Calculated results with some random noise added

* monoclinic hafnium oxide [P21/c], (Si_{Hf} + Si_{Hf}) complex: approximate HSE06 binding energy (positive if they attract) (Si_Hf(0) + Si_Hf(+1) → Si_Hf–Si_Hf(+1)) 0.97 eV